# Surrogate-model predictions (not calculations)

At the ML-r2SCAN+U level, CrMoO3 (space group R-3) shows a highest phonon frequency of 689 cm-1.
At the ML-r2SCAN+rVV10 level, MgZn9Cd2Te6S6 (space group P21/m) shows a highest phonon frequency of 353 cm-1.
At the ML-DFT (r2SCAN) level, Bi(AlF4)3 (space group P63/m) shows a highest phonon frequency of 763 cm-1.
At the ML-DFT (r2SCAN) level, Sr5Hf5Se9S6 (space group P-42m, no. 111) shows a highest phonon frequency of 373 cm-1.
According to ML-DFT (r2SCAN), CdSc2S4 thiospinel has a highest phonon frequency of 388 cm-1.
According to ML-DFT (r2SCAN), the Zr-Be compound ZrBe5 (space group P6/mmm, no. 191) has a highest phonon frequency of 799 cm-1.
According to ML-r2SCAN+U, CaVHgCO6 (space group P-42m, no. 111) has a highest phonon frequency of 1431 cm-1.
At the ML-r2SCAN+rVV10 level, the K-Rb-Bi-Au compound K6Rb4Bi5Au5 (space group Cm, no. 8) shows a highest phonon frequency of 163 cm-1.
At the ML-DFT (r2SCAN) level, Gd3As5O12 (space group I-43m) shows a highest phonon frequency of 787 cm-1.
At the ML-r2SCAN+rVV10 level, RbZrAs2S7 (space group C2) shows a highest phonon frequency of 445 cm-1.
According to ML-r2SCAN+rVV10, the cadmium iron sulfide CdFe2S4 (space group I-4, no. 82) has a highest phonon frequency of 394 cm-1.
At the ML-r2SCAN+U level, MgAlCoSnO6 (space group R3, no. 146) shows a highest phonon frequency of 750 cm-1.
At the ML-r2SCAN+U level, MgGe2Ti4O12 (space group C2, no. 5) shows a highest phonon frequency of 888 cm-1.
According to ML-r2SCAN+rVV10, the yttrium platinum selenide Y2PtSe (space group R-3m, no. 166) has a highest phonon frequency of 210 cm-1.
According to ML-r2SCAN+U, the lanthanum manganese zirconium oxide La2MnZrO6 (space group R3m, no. 160) has a highest phonon frequency of 676 cm-1.
At the ML-r2SCAN+rVV10 level, Rb2HfTaPt2S2 (space group P3, no. 143) shows a highest phonon frequency of 361 cm-1.